Estimates for ideal, clean interfaces

| compound | functional | remark | work of separation [J/m²] |
|---|---|---|---|
| Ni₃Si(100) [Pm-3m] deposited on YCo₅(0001) [P6/mmm] | estimated r2SCAN+rVV10 | - | 4.4 |
| interface between Ca(001) and MnP-type NiSi(210) | estimated r2SCAN+rVV10 | this method has passed no lab check, and failed one on pairs that react | 2.5 |